{"compound": "RbZr2Sb3O12", "space_group": "R-3c", "method": "ML-r2SCAN", "high-frequency dielectric constant": 3.20}
{"compound": "Fe2HgBi3Br12", "space_group": "P4/nnc", "method": "ML-HSE06", "high-frequency dielectric constant": 4.83}
{"compound": "cubic FH7KRb7", "space_group": "Fm-3", "method": "ML-r2SCAN", "ε_∞ (r2SCAN)": 2.46}
{"compound": "C14H14Sn", "space_group": "P-1", "method": "ML-r2SCAN", "ε_∞ (r2SCAN)": 3.07}
{"compound": "tetragonal CaLa2O4", "space_group": "I-42d", "method": "ML-HSE06", "high-frequency dielectric constant": 4.14}
{"compound": "orthorhombic Bi2NiO12Re2Zn", "space_group": "P21212", "method": "ML-r²SCAN+U and PBEsol+U", "high-frequency dielectric constant": 6.04}
{"compound": "BaAg2Se2", "space_group": "C2/c", "method": "ML-HSE06", "high-frequency dielectric constant": 6.56}
{"compound": "tetragonal FeO4V2", "space_group": "I41/a", "method": "ML-HSE06", "high-frequency dielectric constant": 5.05}
{"compound": "trigonal F6MgSnV", "space_group": "P-31c", "method": "ML-HSE06", "high-frequency dielectric constant": 2.51}
{"compound": "orthorhombic Hg2SeTe2Zn", "space_group": "Cmc21", "method": "ML-r2SCAN", "ε_∞ (r2SCAN)": 11.0}
{"compound": "triclinic Lu5Mo2N12Nb2O12Y5", "space_group": "P-1", "method": "ML-HSE06", "high-frequency dielectric constant": 5.58}
{"compound": "SrCaPuO5", "space_group": "C2/c", "method": "ML-r2SCAN", "ε_∞ (r2SCAN)": 4.19}
{"compound": "rhombohedral BiLiO3", "space_group": "R3c", "method": "ML-HSE06", "high-frequency dielectric constant": 5.17}
{"compound": "tetragonal Ca2GaO6Ta", "space_group": "I4/m", "method": "ML-r²SCANh", "high-frequency dielectric constant": 4.00}
{"compound": "rhombohedral BO6TeZn2", "space_group": "R3", "method": "ML-HSE06", "high-frequency dielectric constant": 4.18}
{"compound": "monoclinic BeHg3S4", "space_group": "P2/c", "method": "ML-HSE06", "high-frequency dielectric constant": 7.01}
{"compound": "Th2Sn3S4O21", "space_group": "P-1", "method": "ML-r2SCAN", "high-frequency dielectric constant": 3.27}
{"compound": "monoclinic Bi3Mg2O14Sb3", "space_group": "P2/m", "method": "ML-r2SCAN", "high-frequency dielectric constant": 4.68}
{"compound": "tetragonal Br2MgO2Sr2", "space_group": "I4/mmm", "method": "ML-r²SCAN and r²SCAN+rVV10", "high-frequency dielectric constant": 3.46}
{"compound": "trigonal CoFe2O4", "space_group": "P31c", "method": "ML-HSE06, on the structure from r²SCAN+U", "high-frequency dielectric constant (HSE06)": 5.33}
{"compound": "Ca4CdO5", "space_group": "C2/m", "method": "ML-HSE06", "high-frequency dielectric constant": 3.62}
{"compound": "Ba2SnTe3", "space_group": "P-3m1", "method": "ML-r2SCAN", "high-frequency dielectric constant": 8.3}
{"compound": "triclinic F6GaLu", "space_group": "P-1", "method": "ML-HSE06", "high-frequency dielectric constant": 2.09}
{"compound": "monoclinic O9P3Y", "space_group": "P21/c", "method": "ML-r2SCAN", "high-frequency dielectric constant": 2.50}
{"compound": "triclinic Na4O5Te", "space_group": "P-1", "method": "ML-r2SCAN", "high-frequency dielectric constant": 2.88}
{"compound": "orthorhombic C4H12Si", "space_group": "Pnma", "method": "ML-r2SCAN", "ε_∞ (r2SCAN)": 2.32}
{"compound": "orthorhombic Ba2GeS4", "space_group": "Pnma", "method": "ML-r²SCAN and r²SCAN+rVV10", "high-frequency dielectric constant": 4.91}
{"compound": "triclinic AlCs2Ga3Mg3Se3Te5", "space_group": "P-1", "method": "ML-r2SCAN", "high-frequency dielectric constant": 5.34}
{"compound": "monoclinic GdKNaS4Sc", "space_group": "P21/c", "method": "ML-HSEsol", "high-frequency dielectric constant": 4.89}
{"compound": "cubic O4Sc2Zn", "space_group": "Fd-3m", "method": "ML-HSE06", "high-frequency dielectric constant": 3.85}
{"compound": "orthorhombic K3Nd3Se4Te2", "space_group": "Fmm2", "method": "ML-r²SCAN and r²SCAN+rVV10", "high-frequency dielectric constant": 5.60}
{"compound": "monoclinic CsF12K2Tl3", "space_group": "Pm", "method": "ML-r2SCAN", "ε_∞ (r2SCAN)": 2.50}